Surrogate-model predictions

crystal	space group	case	functional	result
Ge	Fd-3m	H migration by the vacancy mechanism, diamond-cubic, on Ge's site, paired with a vacancy of Ge, charge -1	ML-predicted HSE06	energy barrier for diffusion (excluding formation) 1.38 eV
TiN	Fm-3m	Zn_N–V_N pair, rock-salt	ML-predicted r2SCAN	migration barrier 3.37 eV
HfO2	P21/c	interstitial yttrium diffusion, monoclinic, charge +1	estimated r2SCAN	long-range migration barrier 2.35 eV
AlAs	F-43m	boron hopping via vacancies, zinc-blende, on Al's site, paired with a vacancy of Al, charge -3	ML-estimated r2SCAN	migration barrier 2.19 eV
Y2O3	Ia-3	0 state of the interstitial Te atom, bixbyite	estimated r2SCAN	diffusion barrier 1.07 eV
Si2N2O	-	interstitial Nb carrying total charge +2, orthorhombic	ML-r2SCAN	energy barrier for diffusion (excluding formation) 0.97 eV
SiGe	F-43m	vanadium interstitial migration, ordered zinc-blende, q = 0	ML-estimated DFT-HSE06	migration barrier 1.36 eV
silicon	-	Cr interstitial in charge state +3	surrogate HSE06	migration energy 1.32 eV
TiO2	-	Ti-site Ca with an adjacent Ti vacancy with charge -6, rutile	ML-HSE06	energy barrier for diffusion (excluding formation) 1.96 eV
BN	F-43m	interstitial aluminum diffusion, zinc-blende, charge -1	ML-estimated HSE06	activation energy for migration 1.67 eV
SnO	-	W on interstitial sites in the +2 charge state, tetragonal	ML-predicted HSE06	migration energy 1.32 eV
InP	F-43m	Cl migration by the interstitial mechanism, zinc-blende, charge +3	ML-predicted HSE06	rate-limiting migration barrier 1.71 eV
Si3N4	-	Re interstitial, q = +2, β-phase	ML-r2SCAN	hopping barrier for long-range diffusion 0.89 eV
4H-SiC	-	Zr_C with a neighbouring V_C, q = 0	ML-predicted HSE06	diffusion barrier 5.08 eV
bixbyite In2O3	-	Ru atom at an interstitial site carrying total charge +1	ML-estimated r2SCAN	activation energy for migration 1.28 eV
LiTaO3	R3c	mobile interstitial Si carrying total charge 0, rhombohedral	estimated r2SCAN	migration energy 0.93 eV
CdTe	F-43m	F_i in the -1 charge state, zinc-blende	surrogate HSE06	migration barrier 0.9 eV
GeO2	P3121	W_i(+1), α-quartz	surrogate r2SCAN	energy barrier for diffusion (excluding formation) 1.23 eV
WS2	P63/mmc	Sc migration by the interstitial mechanism, bulk 2H, charge +1	ML-r2SCAN	energy barrier for diffusion (excluding formation) 1.46 eV
hafnon, HfSiO4	-	Sb interstitial with charge +5	ML-r2SCAN	migration barrier 2.13 eV
Al2O3	C2/m	migration of interstitial Se, θ-phase, charge +2	ML-r2SCAN	energy barrier for diffusion (excluding formation) 0.67 eV
wurtzite ZnO	-	Ni interstitial [0]	surrogate r2SCAN	activation energy for migration 0.76 eV
ZnS	F-43m	Nb hopping via vacancies, zinc-blende, on Zn's site, paired with a vacancy of Zn, charge +1	ML-predicted r2SCAN	migration barrier 1.7 eV
YOF	-	interstitial Ta, q = +2, rhombohedral	estimated HSE06	migration energy 1.8 eV
ZnSe	F-43m	Be(i)^+2, zinc-blende	surrogate HSE06	migration enthalpy 0.67 eV
Y3Al5O12	Ia-3d	B in interstitial configuration in the -1 charge state, garnet	ML-predicted HSE06	diffusion barrier 1.38 eV
ZrO2	-	interstitial Ni, q = 0, tetragonal	estimated r2SCAN	migration enthalpy 1.43 eV
zinc-blende ZnTe	-	+2 state of Te-site F with an adjacent Te vacancy	estimated r2SCAN	migration barrier 1.81 eV
GaSb	F-43m	Ge_int with charge -2, zinc-blende	estimated r2SCAN	activation energy for migration 0.94 eV
Sc2O3	-	-4 state of Ni(Sc) diffusing via V(Sc), bixbyite	ML-estimated r2SCAN	migration enthalpy 2.24 eV
AlN	P63mc	vacancy-assisted Sr on Al sites (with V_Al), q = -4, wurtzite	estimated r2SCAN	migration barrier 2.92 eV
hcp Ru	-	Sb_Ru-V_Ru pair	ML-estimated r2SCAN	long-range migration barrier 2.48 eV